Rough figures, taken from calculations and perturbed at random.

The entry for Ga migration by the vacancy mechanism in Au (Fm-3m, fcc, on Au's site, paired with a vacancy of Au) records the approximate DFT (r2SCAN) solute-vacancy binding energy (positive = attractive) as about 0.14 eV.
According to approximate DFT (r2SCAN), the solute-vacancy binding energy (positive = attractive) for Sn migration by the vacancy mechanism in Nb (Im-3m, bcc, on Nb's site, paired with a vacancy of Nb) equals about 0.44 eV.
For diffusion of nickel-site germanium via nickel vacancies in nickel (#225, fcc), the solute-vacancy binding energy (positive = attractive) at the approximate DFT (r2SCAN) level of theory is about 0.30 eV.
The approximate DFT (r2SCAN) result for the solute-vacancy binding energy (positive = attractive) of diffusion of gold-site molybdenum via gold vacancies in gold (#225, fcc) is about 0.13 eV.
Question: For diffusion of tungsten-site magnesium via tungsten vacancies in tungsten (#229, bcc), what is the solute-vacancy binding energy (positive = attractive) in approximate DFT (r2SCAN)? Answer: about 0.21 eV.
The approximate DFT (r2SCAN) number for the solute-vacancy binding energy (positive = attractive) of diffusion of niobium-site aluminum via niobium vacancies in niobium (#229, bcc) is 0.4 eV.
The approximate DFT (r2SCAN) value of the solute-vacancy binding energy (positive = attractive) for diffusion of ruthenium-site rhenium via ruthenium vacancies in ruthenium (#194, hcp) is -0.01 eV.
Here the solute-vacancy binding energy (positive = attractive) for diffusion of copper-site aluminum via copper vacancies in copper (#225, fcc) is given by approximate DFT (r2SCAN) as 0.05 eV.
Within approximate DFT (r2SCAN), the solute-vacancy binding energy (positive = attractive) for diffusion of nickel-site copper via nickel vacancies in nickel (#225, fcc) comes to -0.01 eV.
The table lists the approximate DFT (r2SCAN) solute-vacancy binding energy (positive = attractive) for diffusion of silver-site nickel via silver vacancies in silver (#225, fcc) as about 0.0 eV.
As for diffusion of niobium-site tin via niobium vacancies in niobium (#229, bcc), the solute-vacancy binding energy (positive = attractive) with approximate DFT (r2SCAN) comes out at about 0.40 eV.
Density functional theory with approximate DFT (r2SCAN) puts the solute-vacancy binding energy (positive = attractive) for diffusion of titanium-site zirconium via titanium vacancies in titanium (#194, hcp) at 0.2 eV.
